Surrogate-model predictions

hexagonal WN(10-10) on tetragonal Ag4SiO4(111) | estimated r2SCAN+rVV10 (remark: this method failed a lab check: work of separation) | work of separation 0.95 J/m²
cubic Ir(100) on orthorhombic Te2SO7(010) | estimated r2SCAN+rVV10 (remark: this method failed a lab check: work of separation) | work of separation 0.58 J/m²
rhombohedral NaInSe2(10-11) on rhombohedral RbErS2(0001) | estimated r2SCAN+rVV10 | work of separation 0.74 J/m²
rhombohedral Ti8C5(01-15) on cubic PrB6(111) | estimated r2SCAN+rVV10 | work of separation 2.47 J/m²
hexagonal Ti3Se4(10-10) on tetragonal Ba2HfS4(001) | estimated r2SCAN+rVV10 (remark: this method failed a lab check: work of separation) | work of separation 1.08 J/m²
hexagonal MoN(10-10) on tetragonal Cu2HgGeS4(001) | estimated r2SCAN+rVV10 (remark: this method failed a lab check: work of separation) | work of separation 1.4 J/m²
cubic ZnS(110) on γ-Sr2GeSe4(100) | estimated r2SCAN+rVV10 | work of separation 0.49 J/m²
body-centered tetragonal In(110) on orthorhombic Sr2Si(010) | estimated r2SCAN+rVV10 (remark: this method failed a lab check: work of separation) | work of separation 1.3 J/m²
I4/mmm NbPd3(101) on Fd-3m SrPd2(111) | estimated r2SCAN+rVV10 | work of separation 2.6 J/m²
orthorhombic RuB2(001) on cubic ScAs(100) | estimated r2SCAN+rVV10 | work of separation 2.64 J/m²
Pnma SrNbO3(010) on P-43m Cu3TaS4(100) | estimated r2SCAN+rVV10 (remark: this method failed a lab check: work of separation) | work of separation 1.64 J/m²
bcc K(111) on cubic Ir(100) | estimated r2SCAN+rVV10 | work of separation 1.68 J/m²
6H SiC(0001)A on Pnma CaH2(001) | estimated r2SCAN+rVV10 | work of separation 1.88 J/m²
cubic ZnS(100) on cubic RbI(100) | estimated r2SCAN+rVV10 | work of separation 0.55 J/m²
Ag(111) on Sr-ended SrVO3(001) (cubic perovskite structure) | estimated r2SCAN+rVV10 (remark: this method has passed no lab check, and failed one on pairs that react) | work of separation 0.88 J/m²
rhombohedral Ba3W2O9(01-12) on orthorhombic BiInO3(010) | estimated r2SCAN+rVV10 | work of separation 0.98 J/m²
trigonal SiO2(10-10) on pyroxene-type BiGaO3(010) | estimated r2SCAN+rVV10 | work of separation 1.46 J/m²
orthorhombic SrSn(010) on hexagonal InN(11-20) | estimated r2SCAN+rVV10 (remark: this method failed a lab check: work of separation) | work of separation 1.12 J/m²
orthorhombic HfSi2(001) on cubic Cu3Au(100) | estimated r2SCAN+rVV10 | work of separation 3.37 J/m²
cubic TiC(100) on orthorhombic Pd3B(001) | estimated r2SCAN+rVV10 | work of separation 2.43 J/m²
cubic HoTl(110) on cubic TiN(100) | estimated r2SCAN+rVV10 | work of separation 1.67 J/m²
L21 Co2FeAl(110) on cubic Nb3Al2C(110) | estimated r2SCAN+rVV10 | work of separation 3.56 J/m²
Fm-3m Ni(100) on R-3m LaCuO2(01-12) | estimated r2SCAN+rVV10 (remark: this method failed a lab check: work of separation) | work of separation 1.61 J/m²
Cmce CoGe2(201) on P-6m2 WC(10-11) | estimated r2SCAN+rVV10 | work of separation 3.59 J/m²